Estimates from a network trained on simulations for real and hypothetical materials (not calculations).

ML-r2SCAN+U run on AsCrO6Sb [P3m1] finished: vibrational free energy F_vib at T = 50 K = 78.9 meV atom⁻¹
ML-r2SCAN+U run on BrClFe2Li2O8S2 [P-1] finished: vibrational free energy F_vib at T = 50 K = 78.0 meV atom⁻¹
ML-r²SCAN run on MoO3 [Pc] finished: vibrational free energy F_vib at T = 50 K = 76.0 meV atom⁻¹
ML-r2SCAN+rVV10 run on O5Se2Sn [C2/c] finished: vibrational free energy F_vib at T = 50 K = 64.2 meV atom⁻¹
ML-r2SCAN+U+rVV10 run on Rb3Al2Br9 [P63/mmc] finished: vibrational free energy F_vib at T = 50 K = 20.1 meV atom⁻¹
ML-r²SCAN run on O2Sn6Ti5Zr5 [P4_2nm] finished: vibrational free energy F_vib at T = 50 K = 34.9 meV atom⁻¹
ML-r2SCAN+rVV10 run on C5H7CaF2N3O3 [P-1] finished: vibrational free energy F_vib at T = 50 K = 182.1 meV atom⁻¹
ML-r²SCAN run on Li2O4Te [Pbcn] finished: vibrational free energy F_vib at T = 50 K = 74.9 meV atom⁻¹
ML-r2SCAN+rVV10 run on AgAl3P2Te2 [P-4m2] finished: vibrational free energy F_vib at T = 50 K = 40.4 meV atom⁻¹
ML-r²SCAN run on Al2As3S16Sb3Sn4 [P2_1] finished: vibrational free energy F_vib at T = 50 K = 35.2 meV atom⁻¹
ML-r2SCAN+rVV10 run on K2O2 [P-62m] finished: vibrational free energy F_vib at T = 50 K = 43.3 meV atom⁻¹
ML-r²SCAN run on Ba3Bi2CdO9 [P6_3/mmc] finished: vibrational free energy F_vib at T = 50 K = 46.7 meV atom⁻¹
ML-r2SCAN+U run on F6MnMo [R-3] finished: vibrational free energy F_vib at T = 50 K = 49.4 meV atom⁻¹
ML-r2SCAN+U run on K2MgCo2NiF10 [P4/mmm] finished: vibrational free energy F_vib at T = 50 K = 47.0 meV atom⁻¹
ML-r²SCAN run on B6C2Co21 [Fm-3m] finished: vibrational free energy F_vib at T = 50 K = 56.8 meV atom⁻¹
ML-r²SCAN run on AlS3Sm [Pna2_1] finished: vibrational free energy F_vib at T = 50 K = 42.7 meV atom⁻¹